Estimates for ideal, clean interfaces

We ran ML-r²SCAN+rVV10 on Pd7Se2(001) with an Au(110) overlayer and found that its ideal work of separation is 2.31 J/m^2.
When ZrW2(100) with a NbAu2(11-20) overlayer is calculated with ML-r²SCAN+rVV10, the ideal work of separation is 4.83 J/m^2.
We ran ML-r²SCAN+rVV10 on Y5Si3(0001) with a Ti2GaC(0001) overlayer and found that its ideal work of separation is 3.07 J/m^2.
We ran ML-r²SCAN+rVV10 on P-4m2 AlGaAs2(112) [zincblende (110)] on Pnma SrZrO3(001) and found that its ideal work of separation is 1.58 J/m^2.